Predictions of a model fitted to DFT for materials that may not exist:

tetragonal CoNdP2 [P4/nmm] | ML-DFT (r2SCAN) | C13: 72 GPa